## β-Al₀.₅In₀.₂₅Ga₁.₂₅O₃/β-(AlₓGa₁₋ₓ)₂O₃ (x = 0.625) heterojunction, coherently strained to (010)-oriented β-Al₀.₇₅In₀.₅Ga₀.₇₅O₃
an ML model of a dielectric-dependent hybrid with spin–orbit coupling results
remark: this method failed a lab check
CBO (β-Al₁.₂₅Ga₀.₇₅O₃ relative to β-Al₀.₅In₀.₂₅Ga₁.₂₅O₃): 0.97 eV

## β-Al₀.₅In₀.₂₅Ga₁.₂₅O₃/β-Al₁.₂₅In₀.₅Ga₀.₂₅O₃ heterojunction, coherently strained to (2̄01)-oriented β-Al₀.₇₅Ga₁.₂₅O₃
an ML model of a dielectric-dependent hybrid with spin–orbit coupling results
remark: this method failed a lab check
CBO (β-Al₁.₂₅In₀.₅Ga₀.₂₅O₃ relative to β-Al₀.₅In₀.₂₅Ga₁.₂₅O₃): 0.32 eV

## SrₓPb₁₋ₓTiO₃ (x = 0.5)/YAlₓSc₁₋ₓO₃ (x = 0.75) heterojunction, coherently strained to (001)-oriented SrTiO₃
an ML model of a dielectric-dependent hybrid with spin–orbit coupling results
remark: this method failed a lab check
CBO (YAl₀.₇₅Sc₀.₂₅O₃ relative to Sr₀.₅Pb₀.₅TiO₃): 3.16 eV

## BaTiO3/LaAl0.5Sc0.5O3 on KTaO3(001)
an ML model of a dielectric-dependent hybrid with spin–orbit coupling results
remark: this method failed a lab check
CBO (LaAl₀.₅Sc₀.₅O₃ relative to BaTiO₃): 2.87 eV

## KₓNa₁₋ₓTaO₃ (x = 0.5)/LaAlₓSc₁₋ₓO₃ (x = 0.25) heterojunction, coherently strained to (001)-oriented PbHf₀.₇₅Sn₀.₂₅O₃
an ML model of a dielectric-dependent hybrid with spin–orbit coupling results
remark: this method failed a lab check
CBO (LaAl₀.₂₅Sc₀.₇₅O₃ relative to K₀.₅Na₀.₅TaO₃): 2.40 eV

## β-Al1.25In0.25Ga0.5O3/β-Al1.25In0.5Ga0.25O3 on β-Al0.5In0.25Ga1.25O3(−201)
an ML model of a dielectric-dependent hybrid with spin–orbit coupling results
remark: this method failed a lab check
CBO (β-Al₁.₂₅In₀.₅Ga₀.₂₅O₃ relative to β-Al₁.₂₅In₀.₂₅Ga₀.₅O₃): -0.10 eV

## BaSn0.25Ti0.75O3/K0.5Na0.5TaO3 on Ba0.5Sr0.5Sn0.5Ge0.5O3(001)
an ML model of a dielectric-dependent hybrid with spin–orbit coupling results
remark: this method failed a lab check
CBO (K₀.₅Na₀.₅TaO₃ relative to BaSn₀.₂₅Ti₀.₇₅O₃): 0.28 eV

## CaHfO₃/LaGaₓSc₁₋ₓO₃ (x = 0.25) heterojunction, coherently strained to (001)-oriented SrHf₀.₅Sn₀.₅O₃
an ML model of a dielectric-dependent hybrid with spin–orbit coupling results
remark: this method failed a lab check
CBO (LaGa₀.₂₅Sc₀.₇₅O₃ relative to CaHfO₃): 0.14 eV

## BaZr0.75Sn0.25O3/SrHf0.75Sn0.25O3 on PbSnO3(001)
an ML model of a dielectric-dependent hybrid with spin–orbit coupling results
remark: this method failed a lab check
CBO (SrHf₀.₇₅Sn₀.₂₅O₃ relative to BaZr₀.₇₅Sn₀.₂₅O₃): 0.87 eV

## KTaO₃/BaₓSr₁₋ₓGeO₃ (x = 0.5) heterojunction, coherently strained to (001)-oriented BiScO₃
an ML model of a dielectric-dependent hybrid with spin–orbit coupling results
remark: this method failed a lab check
CBO (Ba₀.₅Sr₀.₅GeO₃ relative to KTaO₃): -1.83 eV

## SrHfO₃/LaScO₃ heterojunction, coherently strained to (001)-oriented KNb₀.₅Sb₀.₅O₃
an ML model of a dielectric-dependent hybrid with spin–orbit coupling results
remark: this method failed a lab check
CBO (LaScO₃ relative to SrHfO₃): 0.35 eV

## BaSnO₃/BaₓSr₁₋ₓZrO₃ (x = 0.5) heterojunction, coherently strained to (001)-oriented Ba₀.₅Pb₀.₅TiO₃
an ML model of a dielectric-dependent hybrid with spin–orbit coupling results
remark: this method failed a lab check
CBO (Ba₀.₅Sr₀.₅ZrO₃ relative to BaSnO₃): 2.24 eV

## Y0.5Bi0.5ScO3/K0.5Na0.5Ta0.75Nb0.25O3 on PbSnO3(001)
an ML model of a dielectric-dependent hybrid with spin–orbit coupling results
remark: this method failed a lab check
CBO (K₀.₅Na₀.₅Ta₀.₇₅Nb₀.₂₅O₃ relative to Y₀.₅Bi₀.₅ScO₃): -1.31 eV

## LaₓY₁₋ₓScO₃ (x = 0.5)/CaSnO₃ heterojunction, coherently strained to (001)-oriented Ba₀.₅Pb₀.₅Zr₀.₅Ti₀.₅O₃
an ML model of a dielectric-dependent hybrid with spin–orbit coupling results
remark: this method failed a lab check
CBO (CaSnO₃ relative to La₀.₅Y₀.₅ScO₃): -2.49 eV

## β-Al1.25Ga0.75O3/β-Al0.75In0.5Ga0.75O3 on β-Ga2O3(010)
an ML model of a dielectric-dependent hybrid with spin–orbit coupling results
remark: this method failed a lab check
CBO (β-Al₀.₇₅In₀.₅Ga₀.₇₅O₃ relative to β-Al₁.₂₅Ga₀.₇₅O₃): -1.34 eV

## β-(AlₓIn₁₋ₓ)₂O₃ (x = 0.75)/β-Al₀.₅In₀.₂₅Ga₁.₂₅O₃ heterojunction, coherently strained to (001)-oriented β-Al₀.₇₅Ga₁.₂₅O₃
an ML model of a dielectric-dependent hybrid with spin–orbit coupling results
remark: this method failed a lab check
CBO (β-Al₀.₅In₀.₂₅Ga₁.₂₅O₃ relative to β-Al₁.₅In₀.₅O₃): -0.59 eV